These calculated values have been blurred a little, so none is exact

formula  space group  system  functional  remark  result
Si  Fd-3m  interstitial F with charge +1, diamond-cubic  approximate HSE06  At the lowest form or the saddle a carrier is only weakly bound, and spreads over much of the supercell  migration barrier (in all three dimensions) 1.92 eV
ZrO2  -  C_O–V_O complex [0], monoclinic  approximate r2SCAN  -  kinetic barrier to long-range diffusion (along [0 1 0]) 2.82 eV
anatase TiO2  -  Zr_Ti + V_Ti complex in charge state -4  approximate r2SCAN  The r2SCAN search in 96 sites also met a path whose top is at only about 2.0 eV  hopping barrier for long-range diffusion (in all three dimensions) 2.78 eV
Y2O3  -  Ga_int [+1], bixbyite  approximate r2SCAN  -  migration energy (in all three dimensions) 0.68 eV